{"formula": "Zr-Au-In compound ZrAuIn₂", "sg": "Cmcm", "case": "(1 1 2) slab", "xc": "ML-r²SCAN", "surface energy σ [J m⁻²]": 0.9}
{"formula": "Ce3TiO8", "sg": "P-43m", "xc": "ML-r²SCAN", "average LTC at 300 K excluding isotope scattering, from r2SCAN Boltzmann transport calculations [W/m·K]": 5}